Surrogate-model predictions

ML-r²SCAN+rVV10 gives Fe2SnSe5 [No. 14] an estimated band gap of 0.61 eV. ML-DFT-r2SCAN predicts that amorphous S87As13 (remark: a learned potential made the glass) has a static dielectric constant of 5.47. ML-r²SCAN+U+rVV10 predicts that KSrMnBr5 [No. 15] has a hole mass of 4.8 m_e. ML-DFT-r2SCAN gives La3AgIn2Te8 [No. 122] a shear modulus of 16.6 GPa. ML-r²SCAN+U predicts that Li2V8Re7O2 [No. 4] has a mean linear thermal expansion at 300 K of 6.6 ppm/K. ML-DFT-r2SCAN predicts that Sc10Ti3Al5Cr6 [No. 139] has an estimated band gap of 0.00 eV. ML-r²SCAN with HSE06's shift predicts that amorphous Si30Se29Sb23Te18 (remark: a learned potential made the glass; this method failed a lab check) has an estimated Tauc gap of 1.06 eV. ML-r²SCAN with HSE06's shift gives amorphous Si53La35B7Mg5 oxide (remark: a learned potential made the glass; this method failed a lab check) an estimated Tauc gap of 6.48 eV. ML-r²SCAN+rVV10 gives NbTe3Cl(010) [No. 15] an ionization potential of 4.89 eV. ML-r²SCAN+rVV10 with HSE06 band edges predicts that Be(0001) on Ta2O5(100) (B-type pentoxide structure) has an electron barrier of 0.76 eV. ML-DFT-r2SCAN predicts that amorphous Ta0.65P0.35O1.88N0.41 (remark: a learned potential made the glass) has a static dielectric constant of 13.8. ML-DFT-r2SCAN gives EuIrP [No. 198] a plasma frequency of 1.69 eV.